Neural-network predictions for materials that may not exist (not calculations).

[ML-r²SCAN] intermetallic Y3Pt7Au2 in R-3m, #166: wavelength of the reflectance dip = 645 nm
[ML-r²SCAN] molybdenum nitride Mo2N in Fd-3m, #227: wavelength of the reflectance dip = 485 nm
[ML-r²SCAN] Y4NSeS2 in P2/m, #10: wavelength of the reflectance dip = 401 nm
[ML-r²SCAN] YNiZnSn3 in Cmcm: wavelength of the reflectance dip = 445 nm
[ML-r²SCAN] La8CuSi12Ni4Ir12Au3 in P-4m2: wavelength of the reflectance dip = 485 nm
[ML-r²SCAN] intermetallic Fe3Ir13 in Im-3m, #229: wavelength of the reflectance dip = 524 nm
[ML-r²SCAN] Ba4Zr18Ag2Rh3Au9 in Fdd2, #43: wavelength of the reflectance dip = 456 nm
[ML-r²SCAN] Zr4Fe6Ru3Pt3N4 in C2/m: wavelength of the reflectance dip = 509 nm
[ML-r²SCAN] SrCuGa in P213: wavelength of the reflectance dip = 579 nm
[ML-r²SCAN] intermetallic SrNiZn6 in P4/mmm, #123: wavelength of the reflectance dip = 521 nm
[ML-r²SCAN] intermetallic Y3In4Bi4 in Immm, #71: wavelength of the reflectance dip = 514 nm
[ML-r²SCAN] intermetallic Ti5Ru4Cu in P4/mmm, #123: wavelength of the reflectance dip = 523 nm